ML-r2SCAN+rVV10 predicts that a film of iridium (111) on YLF (101) (remark: this method failed a lab check) has a work of separation W_sep of 0.49 J m⁻². ML-r2SCAN meta-GGA gives KCo4P3 (space group P4/mmm) a Drude plasma frequency of 3.57 eV. ML-r2SCAN meta-GGA predicts that Co4Ag9B3Ir2 (space group No. 123) has an estimated energy gap of 0.00 eV. ML-r2SCAN meta-GGA gives LaPd2 (space group No. 227) a ρ(300 K) of 30.2 μΩ-cm. ML-DD-r2SCANH with spin-orbit coupling gives Ba2NbN3 (space group No. 15) an estimated energy gap of 3.39 eV. ML-r2SCAN meta-GGA gives a film of crystalline Cd3ZrN4 on amorphous hafnium silicate (remark: a learned potential made the glass; this method failed a lab check) an effective work function of the metal on the dielectric of 4.18 eV. ML-r2SCAN with HSE06 band edges gives substitutional iron on the potassium site in RbK5Si12O27 (space group No. 150) (remark: further charges may be stable) a donor level (+1/0) above Ev of 4.02 eV. ML-r2SCAN meta-GGA gives Ba2VFe2AsO10 (space group No. 4) a K0 of 79 GPa. ML-r2SCAN meta-GGA gives Co63H21Si16 glass (remark: a learned potential made the glass) an energy of formation from the elements of -0.04 eV per atom. ML-r2SCAN meta-GGA predicts that the (321) facet of Cu3Ti4O12 (space group No. 204) has a work function of 6.45 eV. ML-r2SCAN with HSE06 band edges gives antisite barium on the zinc sublattice in BaZn3(CO3)4 (space group No. 155) (remark: further charges may be stable) a donor level (+1/0) above Ev of 1.07 eV. an ML model of the study of adsorption in HSE06+D4 (starting from r2SCAN's structures) gives the (010) surface of AcB3O6 (space group C2/c) an E_ads of OH (HSE06+D4) of 2.26 eV.